Estimated by a model fitted to DFT

1. CuBSe2(101) [I-42d] covered by Pm(0001) [P63/mmc]: estimated r2SCAN+rVV10 (remark: this method failed a lab check: work of separation) separation work 2.24 J m-2